| crystal | theory | γ$_{int}$ [J/m2] |
|---|---|---|
| HfB$_2$/diamond (110) interface | ML-r²SCAN | 4.88 |